Machine-learning estimates, not calculations

crystal	space group	case	functional	remark	result
wurtzite GaN	-	nearest-neighbor pair of an extra, interstitial chlorine atom and an In_Ga substitution	estimated HSE06	shallow levels aren't counted	energy of the +1/0 transition below the conduction band bottom 0.9 eV
orthorhombic Si2N2O	-	Na at a site normally held by Si immediately neighbouring a single C atom replacing N	ML-predicted HSE06	shallow levels aren't counted	-3/-4 thermodynamic level below the CBM 1.82 eV
cubic BAs	F-43m	V_B-N_i complex	ML-estimated HSE06	shallow levels aren't counted	+1/0 thermodynamic level below the CBM 1.78 eV
wurtzite AlN	-	nearest-neighbour configuration of the Sn-on-Al substitution and the Si-on-Al substitution	estimated HSE06	shallow levels aren't counted	distance of the +2/0 level below the conduction band 1.73 eV